Estimates, from a fitted model

Columns: ML-estimated band gap [eV]; ML-estimated zero-frequency dielectric constant; ML-estimated Debye characteristic temperature [K]; ML-estimated formation enthalpy [eV per atom]
BaVH<sub>7</sub>C<sub>2</sub>O<sub>8</sub> 3.15, 6.6, 342, -1.47
Sr<sub>3</sub>N<sub>0.782</sub>I<sub>0.138</sub>O<sub>0.06</sub>Sb 1.21, 22.5, 271, -1.15
Sm<sub>2</sub>TmVO<sub>6</sub> 1.82, 16.5, 407, -3.55
Ba0.3Fe0.7La2PdO5 1.40, 23.6, 348, -2.74
Gd<sub>3</sub>Mo<sub>2</sub>Ni<sub>3</sub>P<sub>7</sub>O<sub>19</sub> 2.64, 9.6, 418, -2.51
Cs<sub>4</sub>Cu<sub>2.85</sub>Li<sub>0.15</sub>Bi<sub>9</sub>S<sub>17</sub> 0.62, 41.5, 191, -0.59
CsYHg<sub>0.8</sub>Cd<sub>0.2</sub>Se<sub>3</sub> 2.45, 13.3, 162, -1.44
GeS<sub>1.6</sub>Se<sub>0.4</sub> 2.99, 7.5, 209, -0.43
Ca<sub>0.02</sub>Eu<sub>0.98</sub>Mg<sub>2</sub>Bi<sub>2</sub> 0.28, 16.2, 199, -0.70
Ba3TiFe3Ag3O11 2.10, 17.4, 319, -2.06
Rb<sub>2</sub>Te<sub>13</sub>Bi<sub>8</sub> 0.19, 79, 145, -0.32
MgZr<sub>2</sub>O<sub>9</sub> 4.66, 9.7, 521, -2.43
Ag<sub>2</sub>Na<sub>0.1</sub>PRb<sub>0.9</sub>S<sub>4</sub> 2.94, 9.0, 215, -0.60
Na<sub>6</sub>Li<sub>15</sub>Al<sub>2</sub>Tl<sub>3</sub>Te<sub>15</sub> 2.02, 13.3, 176, -0.94
RbH<sub>7</sub>Si<sub>5</sub>O<sub>2</sub> 3.13, 6.2, 307, -0.47
BaCa<sub>0.9</sub>Zn<sub>0.1</sub>MgAs<sub>2</sub> 1.40, 16.5, 275, -1.19
K<sub>0.5</sub>Na<sub>0.5</sub>LaSnS<sub>4</sub> 2.57, 13.0, 218, -1.46
Cd<sub>0.99</sub>Mn<sub>0.01</sub>Te 1.55, 10.5, 157, -0.51
ZnCeRbS3 2.62, 10.0, 225, -1.80
ZnAlGaTe4 1.87, 10.7, 219, -0.55
Sr<sub>2</sub>Cu<sub>1.9</sub>Ag<sub>0.1</sub>HfS<sub>5</sub> 1.71, 18.7, 280, -1.62
Cu<sub>3</sub>As<sub>0.64</sub>Bi<sub>0.36</sub>S<sub>4</sub> 0.96, 13.6, 290, -0.24
Ho<sub>6</sub>V<sub>3</sub>S<sub>14</sub> 0.96, 18.1, 312, -1.87
AlP<sub>0.05</sub>Sb<sub>0.95</sub> 1.61, 12.0, 300, -0.28